Surrogate-model predictions

Within ML-r2SCAN+rVV10, Fm-3m Al(100) on P63/mmc Re(10-11) is found to have an ideal work of separation of 4.73 J m-2.